According to ML-r²SCAN, MoCu6Ta2O9 (R3m) has a formation energy of -1.57 eV per atom.
According to ML-r2SCAN+rVV10 with HSE06 band edges, iron on the calcium site in TiCa2TeS3 (P-3) (in the growth that favours it most) (remark: further charges may be stable) has a formation energy ΔEf with the Fermi level at the center of the bandgap of 1.10 eV.
At the ML-r²SCAN level, the (100) face of CaMgO2 (I41/amd) shows an ionization energy of 4.40 eV.
According to ML-r2SCAN+rVV10, the (041) surface of W3Sn (Cmcm) has a work function Φ of 4.57 eV.
According to ML-r²SCAN, Zr/Ce site exchange in Zr2CeN4 (Cmcm) (charge: 0) has a close anti-site pair energy of 0.51 eV.
At the ML model of the study of adsorption in HSE06+D4 (starting from r2SCAN's structures) level, the (0001) face of PdIr3Al8Mn3 (P-3m1) shows a ΔE_ads of O (HSE06-D4) of -0.56 eV.
According to ML-r²SCAN, Be12BaB (Fm-3c) has a formation energy of 0.06 eV per atom.
At the ML-r2SCAN+rVV10 with HSE06 band edges level, P6/mmm ZrB2(10-11) on I41/a NbO2(101) (remark: this method failed a lab check) shows an electron injection barrier of 0.43 eV.